Formula	Space group	Theory	Remark	Estimated band-gap deformation potential dE_g/d ln V [eV]
GeBiAs4O10	P-3m1	ML-r²SCAN+U	-	0.40
triclinic TmSc₇Ta₈Ti₈O₄₈	P1	ML-DFT (r2SCAN)	4f levels left out	-2.28
monoclinic BaTiBr₆	C2	ML-DFT (r2SCAN)	-	0.92
tetragonal FeTiRh₂O₆	P4̄m2	ML-r²SCAN+U	-	-0.96
tetragonal KHF₂ (potassium hydrogen difluoride)	I4/mcm	ML-DFT (r2SCAN)	-	-5.48
monoclinic MgFeSn(PO₄)₃	Cc	ML-r²SCAN+U	-	-3.39
MgLu2PtO5	P4/mbm	ML-DFT (r2SCAN)	-	-1.95
orthorhombic Sr₃NiN₃	Cmcm	ML-DFT (r2SCAN)	-	0.73
rhombohedral KGdSe₂	R3̄m	ML-r²SCAN+rVV10	-	2.13
orthorhombic Ba₅Mg₂Te₅Se₂	Cmc2₁	ML-r²SCAN+rVV10	-	2.04
Ba3Sr2Ca4Zn3Si6O24	P3	ML-DFT (r2SCAN)	-	-5.27
orthorhombic Hf₂Sb₂S₇	Imm2	ML-r²SCAN+rVV10	-	1.16
rhombohedral CoFe₂TcO₆	R3	ML-r²SCAN+U	-	1.21
monoclinic SrGaTaO₅	C2/c	ML-DFT (r2SCAN)	-	-2.80
cubic Zn₄Al₆O₁₂Se	I4̄3m	ML-DFT (r2SCAN)	-	-6.04
La2AgSe4	P21/c	ML-DFT (r2SCAN)	-	2.53
rhombohedral GaSiTe	R3̄m	ML-DFT (r2SCAN)	-	3.66
triclinic Sm₅MgIr₃O₁₆	P1̄	ML-DFT (r2SCAN)	4f levels left out	0.68
trigonal ZnB₂F₂	P3̄m1	ML-r²SCAN+rVV10	-	0.46
tetragonal Hf₃ZrTe₄S₁₆	I4/m	ML-r²SCAN+rVV10	-	0.78
Tb3KAlSe7	P63	ML-r²SCAN+rVV10	4f levels left out	1.53
monoclinic Sr₂Cu₂S₃	C2/m	ML-r²SCAN+rVV10	-	1.52
SrIn3Se4	Pm	ML-r²SCAN+rVV10	-	0.88
monoclinic Ga₄SeS₅	C2/m	ML-r²SCAN+rVV10	-	0.40
orthorhombic Sr₄AlNbO₈	Cmmm	ML-DFT (r2SCAN)	-	-0.57
rhombohedral Sr₃CoLaO₆	R3̄c	ML-r²SCAN+U	-	-0.65
monoclinic TlPbO(AsO₄)	C2/c	ML-DFT (r2SCAN)	-	-1.42
cubic YMo₃Fe₄O₁₂	Im3̄	ML-r²SCAN+U	-	1.33
tetragonal HgFe(SON)₄	I4̄	ML-DFT (r2SCAN)	-	0.34
monoclinic GaN₂F₂	Cm	ML-r²SCAN+rVV10	-	-0.11
tetragonal H₄₆C₂₇O₃	P4₂/nnm	ML-DFT (r2SCAN)	-	-0.26
tetragonal AlGaPbBr₈	P4̄	ML-r²SCAN+U+rVV10	-	0.68